Q: What does ML-DFT-HSE06 give for tetragonal strontium gallium oxide Sr3Ga2O6 [I4/mmm, no. 139]?
A: The clamped-ion polarisability is 16.6 Å³ per formula unit.